Calculated results with some random noise added

| crystal | symmetry | case | functional | remark | result |
|---|---|---|---|---|---|
| monoclinic HfO2 | P21/c | Nb on Hf's site next to interstitial H | approximate HSE06 | - | transition level above valence band (0/-1) 3.74 eV |
| zinc-blende GaAs | - | Cu on Ga's site next to Si on Ga's site | approximate HSE06 | at or just beyond a band edge in HSE06 | ε(+1/0) referenced to the valence band edge -0.24 eV |